Output of a DFT surrogate for possibly hypothetical materials (not calculations).

When AlTe2S6 (P1) is calculated with ML-r2SCAN+rVV10, the predicted band-gap deformation potential dE_g/d ln V is 1.09 eV.

We ran ML-r²SCAN on MgMoF6 (R-3) and found that its predicted band-gap deformation potential dE_g/d ln V is -0.21 eV.

We ran ML-r²SCAN on Ba₂La₂Mg₂Mo₅O₂₂ (I4) and found that its predicted band-gap deformation potential dE_g/d ln V is 0.39 eV.

When Hf₂V₂O₇ (Fd3̄m) is calculated with ML-r2SCAN+U, the predicted band-gap deformation potential dE_g/d ln V is 0.99 eV.